Approximate values from a learned model (not simulated directly)

* FeSbSe in #14, F_{Se} center, in the growth that favours it most: ML-r2SCAN with HSE06 band edges (remark: further charges may be stable) defect formation energy at mid-gap 2.06 eV
* bismuth pyrotitanate in #12, Sn_{Bi} center, in the growth that favours it most: ML-r2SCAN with HSE06 band edges (remark: further charges may be stable) defect formation energy at mid-gap 0.75 eV
* bismuth niobate in #15, H_{i} center: an ML model of the study of a defect (r2SCAN, against HSE06's band edges) (remark: further charges may be stable) defect formation energy (DFE) with EF at the center of the band gap, under defect-favoring growth conditions 0.28 eV
* ZnBeO2 (zinc beryllium oxide) in #92, H_{i} center: an ML model of the study of a defect (r2SCAN, against HSE06's band edges) (remark: further charges may be stable) defect formation energy (DFE) with EF at the center of the band gap, under defect-favoring growth conditions 1.11 eV
* Ca3Ga2N4 in C2/c, Li on Ca's site, in the growth that favours it most: ML-r2SCAN with HSE06 band edges (remark: further charges may be stable) defect formation energy at mid-gap 0.47 eV
* Sr3Ga3SbHf2O14 in #150, Cr_{Ga} center, in the growth that favours it most: ML-r2SCAN with HSE06 band edges (remark: further charges may be stable) defect formation energy at mid-gap 0.32 eV
* AlPb3F9 (aluminum lead fluoride) in #2, F_{i} center, in the growth that favours it most: ML-r2SCAN with HSE06 band edges (remark: further charges may be stable) defect formation energy at mid-gap -0.38 eV
* CdSn7O8 in F-43m, Al on Sn's site, in the growth that favours it most: ML-r2SCAN with HSE06 band edges (remark: further charges may be stable) defect formation energy at mid-gap 2.39 eV
* ScN in Fm-3m, interstitial F, in the growth that favours it most: ML-r2SCAN with HSE06 band edges (remark: further charges may be stable) defect formation energy at mid-gap 4.05 eV
* Al2O3 in R-3c, Y on Al's site: an ML model of the study of a defect (r2SCAN, against HSE06's band edges, with one trapped carrier's self-interaction removed) (remark: further charges may be stable) defect formation energy (DFE) with EF at the center of the band gap, under defect-favoring growth conditions 2.77 eV
* La3Ga5O12 in Ia-3d, interstitial Al: an ML model of the study of a defect (r2SCAN, against HSE06's band edges, with one trapped carrier's self-interaction removed) (remark: further charges may be stable) defect formation energy (DFE) with EF at the center of the band gap, under defect-favoring growth conditions 0.97 eV
* ErSb2O4Cl in #62, Zr_{Er} center, in the growth that favours it most: ML-r2SCAN with HSE06 band edges (remark: further charges may be stable) defect formation energy at mid-gap 0.44 eV
* WMoSe4 (tungsten molybdenum selenide) in #35, Re_{Mo} center, in the growth that favours it most: ML-r2SCAN+rVV10 with HSE06 band edges (remark: further charges may be stable) defect formation energy at mid-gap 0.69 eV
* RbOH·H2O in #36, Ba_{Rb} center, in the growth that favours it most: ML-r2SCAN with HSE06 band edges (remark: further charges may be stable) defect formation energy at mid-gap 0.41 eV
* rhombohedral Al$_{4}$Nd$_{6}$O$_{15}$ in R3, Al antisite on the Nd site, growth conditions most conducive to defect formation: ML-r2SCAN with HSE06 band edges (remark: further charges may be stable) defect formation energy at mid-gap 2.34 eV
* GaAl3P4 (gallium aluminum phosphide) in #215, Ce_{Ga} center, in the growth that favours it most: ML-r2SCAN with HSE06 band edges (remark: further charges may be stable) defect formation energy at mid-gap 2.85 eV